ML-RPBE gives the (110) surface of LiNi2P2 (I4/mmm) an adsorption energy of H by RPBE of -0.04 eV.
ML-r2SCAN gives glassy Si0.71La0.25Y0.04O1.19N0.44 (remark: a learned potential made the glass) a formation energy of -2.61 eV/atom.